Task: estimate the ML-r2SCAN result for ZnCu8Ag2Pt [Pbcm, #57].
Answer: E_form -0.03 eV/atom

Q: What does ML-r2SCAN give for Sr3NbInO7 [Cmcm, #63]?
A: The E_form is -2.91 eV/atom.

Task: estimate the ML-r2SCAN+D4 result for Na(NpO3)2 [C2/c, #15].
Answer: E_form -3.01 eV/atom

Task: estimate the ML-HSE06 result for Ba2(CN2)F2 [P-3m1, #164].
Answer: E_form -2.19 eV/atom

Q: What does ML-r2SCAN+U+rVV10 give for Ni6GeO8 [Fm-3m]?
A: The E_form is -1.39 eV/atom.

Task: estimate the ML-r2SCAN+rVV10 result for Pb5Se6 [R-3m, #166].
Answer: E_form -0.53 eV/atom

Q: What does ML-r2SCAN+U give for Mg3Fe10Sb9O41 [P3121]?
A: The E_form is -1.77 eV/atom.

Q: What does ML-r2SCAN give for Ba3MoN3 [P6_3/m, #176]?
A: The E_form is -0.92 eV/atom.

Q: What does ML-r2SCAN give for Ti2In3 [I4/mmm]?
A: The E_form is -0.20 eV/atom.

Task: estimate the ML-r2SCAN result for Ca4Si2O7F2 [P2_1/c, #14].
Answer: E_form -3.49 eV/atom

Task: estimate the ML-r2SCAN+rVV10 result for Rb2CrCuSO3 [Fddd, #70].
Answer: E_form -1.59 eV/atom

Task: estimate the ML-r2SCAN result for Zr2MoP [Fm-3m, #225].
Answer: E_form -0.59 eV/atom

Q: What does ML-r2SCAN give for TaNbS3 [P1, #1]?
A: The E_form is -1.27 eV/atom.

Q: What does ML-r2SCAN give for CsPrP4O12 [P2_1/c, #14]?
A: The E_form is -2.68 eV/atom.

Q: What does ML-r2SCAN give for Sb2O(SO4)(TeO3) [P-1, #2]?
A: The E_form is -1.37 eV/atom.

Q: What does ML-r2SCAN give for AlSi8As [R3m, #160]?
A: The E_form is -0.07 eV/atom.